Predictions of a model fitted to DFT for possibly hypothetical materials (not calculations).

With ML-r2SCAN+rVV10 with HSE06 band edges, we obtain for a P6₃/mmc Ti (101̄0) contact on Fd3̄m Ca₂Ta₂O₇ (110) (remark: this method failed a lab check) an electron barrier height of 0.9 eV. With ML-r2SCAN+rVV10 with HSE06 band edges, we obtain for a Fm3̄m Ag (111) contact on Pna2₁ ZnGeN₂ (010) (remark: this method failed a lab check) an electron barrier height of 1.4 eV. Calculations on a P6₃/mmc AuSn (0001) contact on P4₂/mmc PtS (101) with ML-r2SCAN+rVV10 with HSE06 band edges (remark: this method failed a lab check) yield an electron barrier height of 0.8 eV. With ML-r2SCAN+rVV10 with HSE06 band edges, we obtain for P63/mmc C(0001) on Cmcm Ca3VN3(010) (remark: this method failed a lab check) an electron barrier height of 1.4 eV. With ML-r2SCAN+rVV10 with HSE06 band edges, we obtain for a P6̄m2 MoP (0001) contact on Fm3̄m CdO (100) (remark: this method failed a lab check) an electron barrier height of -1.1 eV. With ML-r2SCAN+rVV10 with HSE06 band edges, we obtain for Cmcm CaAg(010) on F-43m ZnTe(100), fit 2 (remark: this method failed a lab check) an electron barrier height of 0.8 eV. Calculations on a Fd3̄m LaMg₂ (100) contact on P2₁2₁2₁ GeF₂ (011) with ML-r2SCAN+rVV10 with HSE06 band edges (remark: this method failed a lab check) yield an electron barrier height of 1.8 eV. Calculations on a Pm3̄m SmRh (110) contact on Pnma AlO₂H (100) with ML-r2SCAN+rVV10 with HSE06 band edges (remark: this method failed a lab check; 4f levels left out) yield an electron barrier height of 2.5 eV. With ML-r2SCAN+rVV10 with HSE06 band edges, we obtain for Im-3m Nb(110) on C2/m CuNbO3(021) (remark: this method failed a lab check) an electron barrier height of 0.4 eV. Calculations on a Fm3̄m Ca (110) contact on P6₃/mmc MoTe₂ (0001) with ML-r2SCAN+rVV10 with HSE06 band edges (remark: this method failed a lab check) yield an electron barrier height of 0.3 eV. Calculations on a P6̄2m TaN (101̄1) contact on Pnma GdGaO₃ (110) with ML-r2SCAN+rVV10 with HSE06 band edges (remark: this method failed a lab check; 4f levels left out) yield an electron barrier height of 1.8 eV. With ML-r2SCAN+rVV10 with HSE06 band edges, we obtain for a Pm3̄m NdCd (110) contact on I4̄2d ZnGeAs₂ (110) (remark: this method failed a lab check; 4f levels left out) an electron barrier height of 0.4 eV. With ML-r2SCAN+rVV10 with HSE06 band edges, we obtain for Cmcm ZrSi(010) on C2/c YNbO4(010) (remark: this method failed a lab check) an electron barrier height of 0.7 eV. With ML-r2SCAN+rVV10 with HSE06 band edges, we obtain for a Fd3̄m ScNi₂ (100) contact on P4₂/nmc ZrO₂ (001) (remark: this method failed a lab check) an electron barrier height of 1.1 eV. Calculations on a Fm3̄m NdSe (100) contact on Fm3̄m MgO (100) with ML-r2SCAN+rVV10 with HSE06 band edges (remark: this method failed a lab check; 4f levels left out) yield an electron barrier height of 2.4 eV. With ML-r2SCAN+rVV10 with HSE06 band edges, we obtain for a Pm3̄m ThRh₃ (100) contact on Pnma Ba₃GeO (010) (remark: this method failed a lab check) an electron barrier height of 0.8 eV. With ML-r2SCAN+rVV10 with HSE06 band edges, we obtain for a Pm3̄m NiAl (111) contact on R3̄m KNdTe₂ (101̄1), lattice match 4 (remark: this method failed a lab check; 4f levels left out) an electron barrier height of 0.5 eV. With ML-r2SCAN+rVV10 with HSE06 band edges, we obtain for an I4/m Nb₅Te₄ (110) contact on P4mm BaTiO₃ (100) (remark: this method failed a lab check) an electron barrier height of 0.1 eV. With ML-r2SCAN+rVV10 with HSE06 band edges, we obtain for a P6̄m2 WC (112̄0) contact on P31c Si₃N₄ (101̄0) (remark: this method failed a lab check) an electron barrier height of 3.9 eV. With ML-r2SCAN+rVV10 with HSE06 band edges, we obtain for a C2/m TaAs₂ (201̄) contact on Pm3̄m TlBr (110) (remark: this method failed a lab check) an electron barrier height of 0.5 eV. Calculations on a P6/mmm YSi₂ (112̄0) contact on P4₂/ncm AuBr (001) with ML-r2SCAN+rVV10 with HSE06 band edges (remark: this method failed a lab check) yield an electron barrier height of 0.9 eV. With ML-r2SCAN+rVV10 with HSE06 band edges, we obtain for a Pm3̄m YPd₃ (100) contact on P4/nmm ThOTe (001), lattice match 2 (remark: this method failed a lab check) an electron barrier height of -0.1 eV. Calculations on a C2/m NbAs₂ (201̄) contact on R3̄ CaSnF₆ (011̄2) with ML-r2SCAN+rVV10 with HSE06 band edges (remark: this method failed a lab check) yield an electron barrier height of 1.5 eV. With ML-r2SCAN+rVV10 with HSE06 band edges, we obtain for an Im3̄m Cr (100) contact on Fdd2 Sr₃P₄ (010) (remark: this method failed a lab check) an electron barrier height of 0.5 eV.